{"formula": "P2/c InTaO4(11-1) on Fm-3m RbI(110)", "xc": "ML-r2SCAN+rVV10 with HSE06 band edges", "valence band offset (film relative to the substrate) [eV]": -1.37}
{"formula": "P-3m1 SnSe2 (0001) deposited on C2/c Bi2Ti4O11 (100)", "xc": "ML-r2SCAN+rVV10 with HSE06 band edges", "valence band offset (film relative to the substrate) [eV]": 0.41}
{"formula": "I41/a SrWO4 (001) deposited on Fm-3m Rb2Te (111)", "xc": "ML-r2SCAN+rVV10 with HSE06 band edges", "valence band offset (film relative to the substrate) [eV]": -3.68}
{"formula": "Pm-3m SrZrO3 (110) deposited on I-42d AgInSe2 (110)", "xc": "ML-r2SCAN+rVV10 with HSE06 band edges", "valence band offset (film relative to the substrate) [eV]": -2.08}
{"formula": "I-42m Cu2CdSiTe4(110) on R-3 CaPdF6(11-20)", "xc": "ML-r2SCAN+rVV10 with HSE06 band edges", "valence band offset (film relative to the substrate) [eV]": 3.49}
{"formula": "Fm-3m CaTe (100) deposited on Fd-3m Ge (100)", "xc": "ML-r2SCAN+rVV10 with HSE06 band edges", "valence band offset (film relative to the substrate) [eV]": -1.24}
{"formula": "P43212 Cu2S(101) on I-4 ZnGa2S4(100)", "xc": "ML-r2SCAN+rVV10 with HSE06 band edges", "valence band offset (film relative to the substrate) [eV]": 1.65}
{"formula": "Fm-3m PbSe (100) deposited on P42/nmc HgI2 (001)", "xc": "ML-r2SCAN+rVV10 with HSE06 band edges", "valence band offset (film relative to the substrate) [eV]": 1.77}
{"formula": "R-3m CdCN2 (01-12) deposited on Pa-3 PtP2 (100)", "xc": "ML-r2SCAN+rVV10 with HSE06 band edges", "valence band offset (film relative to the substrate) [eV]": -0.93}
{"formula": "Fm-3m SrSe(100) on C2/m As2Te3(001)", "xc": "ML-r2SCAN+rVV10 with HSE06 band edges", "valence band offset (film relative to the substrate) [eV]": -0.54}
{"formula": "R-3m Sb2Te3 (0001) deposited on R-3m Nd2Te2Se (0001)", "xc": "ML-r2SCAN+rVV10 with HSE06 band edges", "remark": "4f levels left out", "valence band offset (film relative to the substrate) [eV]": 0.78}
{"formula": "Pnma NdGaO3 (001) deposited on Fm-3m KF (100)", "xc": "ML-r2SCAN+rVV10 with HSE06 band edges", "remark": "4f levels left out", "valence band offset (film relative to the substrate) [eV]": 2.74}